Machine-learning estimates, not calculations

crystal & method & remark & result \\
\hline
cubic LaNi2 (100)/orthorhombic LiC (011) stack & ML-r²SCAN+rVV10 & this method failed a lab check: work of separation & separation work 1.62 J/m^2 \\
orthorhombic Mo2C (010)/hexagonal Ru (10-10) stack & ML-r²SCAN+rVV10 & - & separation work 5.17 J/m^2 \\
cubic DyH2 (111)/orthorhombic LaAsTe (101) stack & ML-r²SCAN+rVV10 & this method failed a lab check: work of separation & separation work 0.88 J/m^2 \\
β-Mo2N (001)/rhombohedral RbLaS2 (0001) stack & ML-r²SCAN+rVV10 & this method failed a lab check: work of separation & separation work 0.27 J/m^2 \\
tetragonal Sn (100)/orthorhombic K2PtS2 (011) stack & ML-r²SCAN+rVV10 & this method failed a lab check: work of separation & separation work 0.39 J/m^2 \\
monoclinic MoO2 (100)/tetragonal TaAs (001) stack & ML-r²SCAN+rVV10 & - & separation work 3.2 J/m^2 \\
B2 TiTc (111)/rhombohedral NaYS2 (0001) stack & ML-r²SCAN+rVV10 & this method failed a lab check: work of separation & separation work 0.88 J/m^2 \\
Pm-3m LaPd3(110) on Fm-3m TbTe(100) & ML-r²SCAN+rVV10 & - & separation work 1.91 J/m^2 \\
P-3m1 Ba3MgNb2O9(0001) on Cm ScAl3N4(010) [wurtzite (11-20)] & ML-r²SCAN+rVV10 & - & separation work 1.75 J/m^2 \\
I4/m Ti5Se4(100) on Fm-3m Ni(110) & ML-r²SCAN+rVV10 & - & separation work 2.91 J/m^2 \\
Al (001)/aluminium diboride-structured YB2 (10−11) & ML-r²SCAN+rVV10 & this method has passed no lab check, and failed one on pairs that react & ideal work of separation (W_sep) 2.6 J/m^2 \\
orthorhombic Pd2B (110)/orthorhombic Ag3PS4 (100) stack & ML-r²SCAN+rVV10 & this method failed a lab check: work of separation & separation work 1.49 J/m^2 \\